ZrMoGe2 [No. 123] by ML-DFT (r2SCAN) -> predicted VBM–CBM gap 0.0 eV